Surrogate-model predictions

[estimated HSE] α-quartz SiO2 (P3221), interstitial Li next to interstitial Li: E_bind for Fermi level at the valence band maximum (isolated defects minus complex) = -1.17 eV
[estimated HSE] alpha-Al₂O₃, complex formed by a Co interstitial and a N interstitial: E_bind for (Coᵢ-Nᵢ)²⁺ from Coᵢ²⁺ + Nᵢ⁰ (isolated defects minus complex) = 0.91 eV